Machine-learning estimates, not calculations

When a gold(110)/barium hexafluorostannate (11-20) stack is calculated with ML-predicted r2SCAN+rVV10 (remark: this method failed a lab check: work of separation), the work of separation is 0.42 J/m^2.
We ran ML-predicted r2SCAN+rVV10 on P-4m2 InGaSb2(100) [zincblende (110)] on F-43m YPtSb(100) and found that its work of separation is 1.11 J/m^2.
We ran ML-predicted r2SCAN+rVV10 on a zirconium diboride (10-11)/Zr2Ni(211) stack and found that its work of separation is 3.94 J/m^2.
When Pm-3m Ti3AlC(100) on I4/mmm Ba4As2O(001) is calculated with ML-predicted r2SCAN+rVV10 (remark: this method failed a lab check: work of separation), the work of separation is 1.22 J/m^2.
When a bismuth(01-12)/SrPd2(111) stack is calculated with ML-predicted r2SCAN+rVV10, the work of separation is 1.5 J/m^2.
We ran ML-predicted r2SCAN+rVV10 on a thallium bromide (100)/zinc telluride (100) stack and found that its work of separation is 0.25 J/m^2.
We ran ML-predicted r2SCAN+rVV10 on a bismuth(01-12)/tantalum diboride (10-11) stack and found that its work of separation is 1.28 J/m^2.
When a PtSb(10-10)/NbRh3(100) stack is calculated with ML-predicted r2SCAN+rVV10, the work of separation is 2.84 J/m^2.
When Fm-3m Ca(100) on I4/mmm In(101) is calculated with ML-predicted r2SCAN+rVV10, the work of separation is 1.39 J/m^2.
We ran ML-predicted r2SCAN+rVV10 on a rhombohedral alumina(01-12)/Ba2ZrS4(001) stack and found that its work of separation is 1.09 J/m^2.
We ran ML-predicted r2SCAN+rVV10 on Cu(001) on YB2(10−11) (aluminium diboride structure) (remark: this method has passed no lab check, and failed one on pairs that react) and found that its work of separation is 2.89 J/m^2.
When a zirconium monosilicide (010)/PtIn2(111) stack is calculated with ML-predicted r2SCAN+rVV10, the work of separation is 1.75 J/m^2.
When Im-3m Ra(110) on Cmc21 Y3GaO6(110) is calculated with ML-predicted r2SCAN+rVV10 (remark: this method failed a lab check: work of separation), the work of separation is 0.84 J/m^2.
When an iron rhodium (100)/RbErS2(10-14) stack is calculated with ML-predicted r2SCAN+rVV10 (remark: this method failed a lab check: work of separation), the work of separation is 1.51 J/m^2.
When a thorium monophosphide (100)/V2Se9(110) stack is calculated with ML-predicted r2SCAN+rVV10 (remark: this method failed a lab check: work of separation), the work of separation is 1.46 J/m^2.
We ran ML-predicted r2SCAN+rVV10 on a strontium hafnate (010)/VFeSb(100) stack and found that its work of separation is 1.76 J/m^2.
When a Hf3Te2(001)/nickel antimonide (10-10) stack is calculated with ML-predicted r2SCAN+rVV10, the work of separation is 0.37 J/m^2.
We ran ML-predicted r2SCAN+rVV10 on a Ta6S(10-1)/gadolinium aluminate (100) stack (remark: this method failed a lab check: work of separation) and found that its work of separation is 2.31 J/m^2.
When Fm-3m Co2MnGe(110) on Pm-3m BaSnO3(100) is calculated with ML-predicted r2SCAN+rVV10 (remark: this method failed a lab check: work of separation), the work of separation is 2.2 J/m^2.
When P63/mmc Ru(10-10) on P63/mmc Zr(10-10) is calculated with ML-predicted r2SCAN+rVV10, the work of separation is 5.51 J/m^2.
When a beryllium(0001)/iron(II,III) oxide (110) stack is calculated with ML-predicted r2SCAN+rVV10, the work of separation is 1.99 J/m^2.
When a boron(10-11)/GST124(0001) stack is calculated with ML-predicted r2SCAN+rVV10, the work of separation is 1.84 J/m^2.
We ran ML-predicted r2SCAN+rVV10 on Fm-3m LaSb(100) on P42/mnm MnF2(100) (remark: this method failed a lab check: work of separation) and found that its work of separation is 0.86 J/m^2.
When an aluminum(111)/Sb2Te(0001) stack is calculated with ML-predicted r2SCAN+rVV10, the work of separation is 0.69 J/m^2.